Estimates, from a fitted model

Table. ML-estimated linear coefficient of thermal expansion [ppm/K].
AgYH4, 16
InSb0.85SeF0.15 [Pnma, no. 62], 15
Ta0.81Pd0.98Ni0.02Sb, 10
Ir6Cu2Zr2Ca3, 10
RbKCoC2, 23
Mn2.3Fe0.1Ga, 17
Ir3O4, 5.3
AgIn4.7Tl0.3S8, 11